# Machine-learning estimates for known or invented materials

Calculations on AuNaS5Sc6Zr3 (I-42d, #122) with ML-HSE yield a predicted electronic band gap of 0.0 eV.